Crystal; Symmetry; Method; Figure of merit ρ0λ [×10⁻¹⁶ Ω m²]
Sr3SiAsRh7; R-3m; ML-DFT-r2SCAN; 21.1
YRh7O2; I4/mmm; ML-DFT-r2SCAN; 10.8
ScNiPd4; Cmcm; ML-DFT-r2SCAN; 16.7
V6W5Pt; Immm; ML-DFT-r2SCAN; 12.0
La3Zn2In4; C2/m; ML-DFT-r2SCAN; 27.4
Ca15V5CrIn6Ru6; R-3m; ML-DFT-r2SCAN; 37.2
VTaGeC; P6_3mc; ML-DFT-r2SCAN; 13.6
InGa3Cu6Sn3; Immm; ML-DFT-r2SCAN; 11.7
HfIr2Cu; Fm-3m; ML-DFT-r2SCAN; 9.7
Mo3Cr2GeB4; Amm2; ML-DFT-r2SCAN; 22.3
Sr2Ba2Ir; I4/mmm; ML-DFT-r2SCAN; 33.0
CaNi2; P6/mmm; ML-DFT-r2SCAN; 17.2
CuZn2; Pnma; ML-DFT-r2SCAN; 8.2
Eu2Mn3Cu13Sn2; P1; ML-DFT-r2SCAN; 23.4
La4CrAg4IrPd6; C2/m; ML-DFT-r2SCAN; 31.5
MgZr2Y; P4/mmm; ML-DFT-r2SCAN; 16.2
Fe3CuGa4; Pmmm; ML-DFT-r2SCAN; 23.6
YMg3Pt2; Pmc21; ML-DFT-r2SCAN; 17.4
PtAg3; Pm-3m; ML-DFT-r2SCAN; 10.2
CaLaZnGe3; Fmmm; ML-DFT-r2SCAN; 27.1
Ca2Ga6AgGeAu6; P3m1; ML-DFT-r2SCAN; 14.2
Y12Sb5As5Se2; C2/m; ML-r2SCAN+rVV10; 40.1
Ca3Pt4As4; Pmmm; ML-DFT-r2SCAN; 25.4
LiIr3S3; R-3; ML-DFT-r2SCAN; 39.2
CaAgIn; P6_3/mmc; ML-DFT-r2SCAN; 14.1
LaScMgSn2; I-4m2; ML-DFT-r2SCAN; 32.0
NdMgNiHg; P-1; ML-DFT-r2SCAN; 18.5
Tc5Ge2Rh5; Cc; ML-DFT-r2SCAN; 18.4
Ti4CaGaN2; P-6m2; ML-DFT-r2SCAN; 20.5
Ti3Ir; P-6; ML-DFT-r2SCAN; 20.8
DyMnCo4; P4mm; ML-DFT-r2SCAN; 14.0
Sr2PdZnGa2; Ibam; ML-DFT-r2SCAN; 20.2